These calculated values have been blurred a little, so none is exact

According to approximate hybrid DFT (HSE06), substitutional Ca on the Hf site next to substitutional Ca on the Hf site in monoclinic hafnium oxide (remark: the host may rearrange around Ca_Hf–Ca_Hf(-1); the host may rearrange around Ca_Hf–Ca_Hf(-2)) has a (-1/-2) thermodynamic transition level above the valence band edge of 1.44 eV.